Q: What does ML-r2SCAN+rVV10 give for Li<sub>2</sub>GeO<sub>3</sub>(110) (C2/m, No. 12)?
A: The surface formation energy is 1.23 J m⁻².

Task: estimate the ML-DFT (PBEsol) result for Nd<sub>3</sub>Mn<sub>3</sub>Zn<sub>2</sub>C<sub>2</sub> (R32, No. 155).
Answer: resistivity ρ at 300 K 194 μΩ-cm

Task: estimate the ML-hybrid DFT (HSE06) result for Ag<sub>2</sub>Cr<sub>2</sub>SnS<sub>6</sub>(101) (C2/m, No. 12) (from the bulk band edges).
Answer: ionization potential 6.41 eV

Q: What does ML-DFT (r2SCAN) give for I in Ag at 400 K?
A: The Gibbs free energy of grain boundary segregation is -0.70 eV.